Surrogate-model predictions

MnIr (110) [P4/mmm]/AlSb (110) [F4̄3m] interface by estimated r2SCAN+rVV10 (remark: this method failed a lab check: work of separation) -> work of separation W_sep 2.59 J/m2
CoB (001) [Pnma]/InGa₃N₄ (010) [Cm] [wurtzite (11-20)] interface by estimated r2SCAN+rVV10 (remark: this method failed a lab check: work of separation) -> work of separation W_sep 2.98 J/m2
Ce (111)/B-terminated TaB₂ (0001) interface by estimated r2SCAN+rVV10 (remark: this method has passed no lab check, and failed one on pairs that react) -> work of separation W_sep 4.81 J/m2
ScAl₃N₄ (010) [Cm] [wurtzite (11-20)]/LaInO₃ (110) [Pnma] interface by estimated r2SCAN+rVV10 -> work of separation W_sep 2.35 J/m2
TiTc (100) [Pm3̄m]/HgPo (100) [Fm3̄m] interface by estimated r2SCAN+rVV10 -> work of separation W_sep 3.01 J/m2
NaLuS₂ (0001) [R3̄m]/Ag₃PSe₄ (010) [Pmn2₁] interface by estimated r2SCAN+rVV10 -> work of separation W_sep 0.4 J/m2
Fm-3m CoSi2(110) on R-3m KLaO2(0001) by estimated r2SCAN+rVV10 (remark: this method failed a lab check: work of separation) -> work of separation W_sep 0.57 J/m2
BiI₃ (0001) [R3̄]/YNbO₄ (221̄) [C2/c] interface by estimated r2SCAN+rVV10 -> work of separation W_sep 0.32 J/m2
Al (001)/HfSi (111) interface by estimated r2SCAN+rVV10 (remark: this method has passed no lab check, and failed one on pairs that react) -> work of separation W_sep 2.44 J/m2
Pd (111) [Fm3̄m]/Hf₃AlN (001) [Cmcm] interface by estimated r2SCAN+rVV10 -> work of separation W_sep 4.84 J/m2
Pt3Sn(111) on V-ended V3Si(111) (A15 structure) by estimated r2SCAN+rVV10 (remark: this method has passed no lab check, and failed one on pairs that react) -> work of separation W_sep 4.24 J/m2
Ga₂O₃ (0001) [R3̄c]/KBiS₂ (101̄4) [R3̄m] interface by estimated r2SCAN+rVV10 -> work of separation W_sep 1.05 J/m2